{"formula": "CoAl(110) on MoO2(100) (tugarinovite structure)", "xc": "ML-r2SCAN+rVV10", "remark": "this method failed a lab check", "interfacial cleavage energy [J m⁻²]": 1.94}
{"formula": "Pt3Sn(111)/YVO4(100)", "xc": "ML-r2SCAN+rVV10", "remark": "this method failed a lab check", "interfacial cleavage energy [J m⁻²]": 0.69}
{"formula": "NiAl(110)/W2B(101)", "xc": "ML-r2SCAN+rVV10", "remark": "this method failed a lab check", "interfacial cleavage energy [J m⁻²]": 4.05}
{"formula": "Ni(001)/Ta3N5(110)", "xc": "ML-r2SCAN+rVV10", "remark": "this method failed a lab check", "interfacial cleavage energy [J m⁻²]": 2.42}
{"formula": "Cu(001)/bixbyite-type In2O3(110)", "xc": "ML-r2SCAN+rVV10", "remark": "this method failed a lab check", "interfacial cleavage energy [J m⁻²]": 1.69}
{"formula": "Cu(001)/BiOCl(001)", "xc": "ML-r2SCAN+rVV10", "remark": "this method failed a lab check", "interfacial cleavage energy [J m⁻²]": 0.49}
{"formula": "Re(0001) on Ta-ended Ta2AlC(0001) (211 MAX structure)", "xc": "ML-r2SCAN+rVV10", "remark": "this method failed a lab check", "interfacial cleavage energy [J m⁻²]": 5.84}
{"formula": "Al(111)/RhSi(110)", "xc": "ML-r2SCAN+rVV10", "remark": "this method failed a lab check", "interfacial cleavage energy [J m⁻²]": 2.29}
{"formula": "CoAl(110)/VN(110)", "xc": "ML-r2SCAN+rVV10", "remark": "this method failed a lab check", "interfacial cleavage energy [J m⁻²]": 3.41}
{"formula": "Sn(100)/Ti2N(110)", "xc": "ML-r2SCAN+rVV10", "remark": "this method failed a lab check", "interfacial cleavage energy [J m⁻²]": 2.71}
{"formula": "RuAl(110)/BeAl2O4(101)", "xc": "ML-r2SCAN+rVV10", "remark": "this method failed a lab check", "interfacial cleavage energy [J m⁻²]": 1.49}
{"formula": "CuPd(110)/HfC(001)", "xc": "ML-r2SCAN+rVV10", "remark": "this method failed a lab check", "interfacial cleavage energy [J m⁻²]": 2.85}
{"formula": "Al3Sc(111)/α-cristobalite-type SiO2(101)", "xc": "ML-r2SCAN+rVV10", "remark": "this method failed a lab check", "interfacial cleavage energy [J m⁻²]": 0.24}
{"formula": "La(001)/YF3(010)", "xc": "ML-r2SCAN+rVV10", "remark": "this method failed a lab check", "interfacial cleavage energy [J m⁻²]": 0.67}
{"formula": "Ru(0001)/MoSi2(101)", "xc": "ML-r2SCAN+rVV10", "remark": "this method failed a lab check", "interfacial cleavage energy [J m⁻²]": 4.70}
{"formula": "RuAl(110)/Ti2N(101)", "xc": "ML-r2SCAN+rVV10", "remark": "this method failed a lab check", "interfacial cleavage energy [J m⁻²]": 3.50}
{"formula": "Bi(0001)/La-terminated La2SiO5(010)", "xc": "ML-r2SCAN+rVV10", "remark": "this method failed a lab check", "interfacial cleavage energy [J m⁻²]": 0.37}
{"formula": "CuPd(110) on LiF(001) (rock salt structure)", "xc": "ML-r2SCAN+rVV10", "remark": "this method failed a lab check", "interfacial cleavage energy [J m⁻²]": 0.46}
{"formula": "Sn(100)/Si-terminated Mo5Si3(110)", "xc": "ML-r2SCAN+rVV10", "remark": "this method failed a lab check", "interfacial cleavage energy [J m⁻²]": 1.54}
{"formula": "Cr(110)/Mo2N(001)", "xc": "ML-r2SCAN+rVV10", "remark": "this method failed a lab check", "interfacial cleavage energy [J m⁻²]": 3.82}
{"formula": "Fe(110)/ε-TaN-type TaN(10−11)", "xc": "ML-r2SCAN+rVV10", "remark": "this method failed a lab check", "interfacial cleavage energy [J m⁻²]": 3.72}
{"formula": "Ce(111)/NaTaO3(010)", "xc": "ML-r2SCAN+rVV10", "remark": "this method failed a lab check", "interfacial cleavage energy [J m⁻²]": 1.09}
{"formula": "Au(111) on ThO2(111) (fluorite structure)", "xc": "ML-r2SCAN+rVV10", "remark": "this method failed a lab check", "interfacial cleavage energy [J m⁻²]": 0.76}
{"formula": "Ce(111) on LaScO3(001) (orthorhombic perovskite structure)", "xc": "ML-r2SCAN+rVV10", "remark": "this method failed a lab check", "interfacial cleavage energy [J m⁻²]": 1.70}